Rough figures, taken from calculations and perturbed at random

[approximate HSE06] β-Ga2O3, S on the O sublattice directly beside Fe at a site normally held by Ga: charge-conserving binding energy for Fe_Ga(-1) + S_O(0) → Fe_Ga–S_O(-1) = -0.33 eV
[approximate HSE06] wurtzite ZnO, Ag atom occupying a Zn site paired with F in place of one O atom: binding energy for all-neutral constituents = 2.97 eV
[approximate HSE06] monoclinic HfO2 (space group P21/c), interstitial F in the first coordination shell of Ca occupying one Hf site (remark: Ca_Hf–F_i(-1) can rearrange into a lower defect; the host may rearrange around Ca_Hf–F_i(-1); Ca_Hf–F_i can rearrange into a lower defect; the host may rearrange around Ca_Hf(0); F_i can rearrange into a lower defect): charge-conserving binding energy for Ca_Hf(0) + F_i(-1) → Ca_Hf–F_i(-1) = 2.34 eV
[approximate r²SCAN] MoS2 (space group P63/mmc), vanadium migration by the interstitial mechanism, bulk 2H, charge +2, unpaired electrons: 3 (remark: r2SCAN's barrier changed by -0.14 eV from the smaller supercell to the larger, so it may not be converged in the cell's size): migration barrier (within the (0 0 1) plane) = 1.23 eV
[approximate HSE06] Y2O3 (space group Ia-3), vacancy-mediated N diffusion, bixbyite, on O's site, paired with a vacancy of O, charge -1 (remark: At the highest saddle the closed shell isn't the lowest electronic state): migration energy (in all three dimensions) = 2.93 eV
[approximate HSE06] α-quartz SiO2, Ga substituting for Si next to P on the Si site: pair binding energy at total charge 0 = 1.44 eV
[approximate HSE06] monoclinic ZrO2, first-neighbour pair formed by Al substituting for Zr and N at a site normally held by O (remark: the host may rearrange around Al_Zr–N_O(0)): transition level above valence band (0/-2) = 1.98 eV
[approximate HSE06] BN (space group F-43m), C on the N site paired with a vacancy on the N site (remark: C_N–v_N can rearrange into a lower defect; v_N can rearrange into a lower defect): pair binding energy for a Fermi level at the valence band's top = 0.98 eV
[approximate HSE06] germanium, Al on interstitial sites in charge state +1: migration barrier (in all three dimensions) = 1.51 eV
[approximate r2SCAN] Al2O3, Zr(Al) diffusing via V(Al) carrying total charge -2, θ-phase: migration energy (along [0 1 0]) = 2.57 eV
[approximate HSE06] HfZrO4 (space group Pc), La on Hf's site next to Y on Hf's site, an ordered alloy (remark: the host may rearrange around La_Hf–Y_Hf(+1)): ε(+1/0) above the valence band maximum = 0.82 eV
[approximate HSE06] wurtzite AlN, Hf_Al substitution next to an extra, interstitial nitrogen atom: binding energy, neutral complex from neutral partners = 3.53 eV